Estimates, from a fitted model

ML-estimated Debye temperature [kelvin]:
MnAsSe3 190
InCrHf 270
FeCsTe2O8 310
Nb7Au3Ge8 350
Sr5Bi5In4 150
BiMg (P63/mmc) 160
Rh3GdSi2 400
Ta3Al7 460
SnGaRe 360
CuLaC 300
Rb3Sb2 130
FeS0.58Zn0.75 340
Zn3Al2Si6O18 620
BiAgK 150
La2Co13.47Ti3.53 310
Nb19.95Er0.45Ru5.7Ge3.9 390